Cd4SeS3 [R3m], Br on Se's site, in the growth that favours it most
functional: ML-r2SCAN+rVV10 with HSE06 band edges
remark: further charges may be stable
formation energy with Fermi level in mid gap: -0.31 eV